Estimated by a model fitted to DFT

## D03 Fe3Al(100)/cubic La(100) interface
surrogate r2SCAN+rVV10 results
ideal work of separation (W_sep): 2.8 J m-2

## orthorhombic ScGe(010)/tetragonal AgLaOS(001) interface
surrogate r2SCAN+rVV10 results
remark: this method failed a lab check: work of separation
ideal work of separation (W_sep): 1.6 J m-2

## cubic SrHg(110)/orthorhombic CrB(010) interface
surrogate r2SCAN+rVV10 results
ideal work of separation (W_sep): 2 J m-2

## P4/mmm CoPt(001) on I4/mcm CoSn2(100)
surrogate r2SCAN+rVV10 results
ideal work of separation (W_sep): 3 J m-2

## orthorhombic ZrPtGe(100)/cubic Yb(100) interface
surrogate r2SCAN+rVV10 results
ideal work of separation (W_sep): 2.9 J m-2

## P4/mmm K2PtCl4(001) on Fm-3m RbI(110)
surrogate r2SCAN+rVV10 results
ideal work of separation (W_sep): 0.3 J m-2

## cubic Ir(110)/trigonal Pr2O3(0001) interface
surrogate r2SCAN+rVV10 results
remark: this method failed a lab check: work of separation
ideal work of separation (W_sep): 2.1 J m-2

## Pd(001) on LaScO3(001) (orthorhombic perovskite structure)
surrogate r2SCAN+rVV10 results
remark: this method failed a lab check: a work of adhesion's change between two substrates
separation work: 1.6 J m-2

## bcc Ta(110)/cubic Mg2Sn(111) interface
surrogate r2SCAN+rVV10 results
remark: this method failed a lab check: work of separation
ideal work of separation (W_sep): 1.9 J m-2

## Sr(111)/Al-ended Ti3AlC2(0001) interface
surrogate r2SCAN+rVV10 results
remark: this method has passed no lab check, and failed one on pairs that react
separation work: 1.6 J m-2

## cubic CdSe(100)/tetragonal MgF2(100) interface
surrogate r2SCAN+rVV10 results
ideal work of separation (W_sep): 0.3 J m-2

## Fe(110) on BaO-ended BaZrO3(001) (cubic perovskite structure)
surrogate r2SCAN+rVV10 results
remark: this method failed a lab check: a work of adhesion's change between two substrates
separation work: 1.2 J m-2

## cubic Ir(111)/SiO2(001) (I-42d) interface
surrogate r2SCAN+rVV10 results
remark: this method failed a lab check: work of separation
ideal work of separation (W_sep): 1.8 J m-2

## hexagonal Ho(10-10)/cubic MgAu(110) interface
surrogate r2SCAN+rVV10 results
ideal work of separation (W_sep): 2.3 J m-2

## tetragonal InBi(001)/rutile IrO2(110) interface
surrogate r2SCAN+rVV10 results
ideal work of separation (W_sep): 1.8 J m-2

## hexagonal ZrB2(11-20)/orthorhombic PdSi(011) interface
surrogate r2SCAN+rVV10 results
ideal work of separation (W_sep): 3.9 J m-2

## Im-3m Ta(111) on P63/mmc Sm(0001)
surrogate r2SCAN+rVV10 results
ideal work of separation (W_sep): 3.2 J m-2

## Pnma NiSi(111) on P63/mmc Zr2N2S(0001)
surrogate r2SCAN+rVV10 results
remark: this method failed a lab check: work of separation
ideal work of separation (W_sep): 2.1 J m-2

## cubic LaZn(111)/4H SiC(0001)A interface
surrogate r2SCAN+rVV10 results
remark: this method failed a lab check: work of separation
ideal work of separation (W_sep): 3.7 J m-2

## orthorhombic IrGe(011)/cubic Cu3Au(100) interface
surrogate r2SCAN+rVV10 results
ideal work of separation (W_sep): 3 J m-2

## fcc Au(100)/cubic YH2(111) interface
surrogate r2SCAN+rVV10 results
ideal work of separation (W_sep): 2.2 J m-2

## hexagonal Re(10-11)/ε-Cu15Si4(110) interface
surrogate r2SCAN+rVV10 results
ideal work of separation (W_sep): 4.5 J m-2

## cubic AuZn(111)/rhombohedral Bi(0001) interface
surrogate r2SCAN+rVV10 results
ideal work of separation (W_sep): 1 J m-2

## rhombohedral RbErO2(0001)/rhombohedral InF3(01-12) interface
surrogate r2SCAN+rVV10 results
ideal work of separation (W_sep): 0.6 J m-2